MgNi4P3 (space group No. 123) by ML-DFT-r2SCAN → cohesion energy 4.32 eV/atom
V4Mn3Co2 (space group No. 139) by ML-DFT-r2SCAN → cohesion energy 4.35 eV/atom
La8PtSe3S4 (space group No. 166) by ML-DFT-r2SCAN → cohesion energy 5.79 eV/atom
MgHg3O4 (space group Amm2) by ML-DFT-r2SCAN → cohesion energy 2.75 eV/atom
Mn6Ni2Sn (space group No. 71) by ML-DFT-r2SCAN → cohesion energy 3.65 eV/atom
MgRh2B6 (space group No. 71) by ML-DFT-r2SCAN → cohesion energy 5.76 eV/atom
Ba4Sr2MgGaAu4 (space group No. 156) by ML-DFT-r2SCAN → cohesion energy 3.08 eV/atom
YO2 (space group No. 194) by ML-r2SCAN+rVV10 → cohesion energy 6.48 eV/atom
Cu6Sn4Si6P12Se (space group I-43m) by ML-DFT-r2SCAN → cohesion energy 3.92 eV/atom
Ni7GaAs2Te2 (space group No. 139) by ML-DFT-r2SCAN → cohesion energy 4.01 eV/atom
Ba4PdNi (space group No. 12) by ML-r2SCAN+rVV10 → cohesion energy 3.22 eV/atom
Sc3PdY4CrTc15 (space group No. 156) by ML-DFT-r2SCAN → cohesion energy 5.67 eV/atom
Y2Pt9Al16 (space group No. 71) by ML-DFT-r2SCAN → cohesion energy 5.42 eV/atom
NaLi3TiTeS3 (space group No. 62) by ML-r2SCAN+rVV10 → cohesion energy 3.92 eV/atom
ScNb2V6 (space group No. 191) by ML-DFT-r2SCAN → cohesion energy 4.96 eV/atom
ZrMn14Ir (space group No. 160) by ML-DFT-r2SCAN → cohesion energy 3.69 eV/atom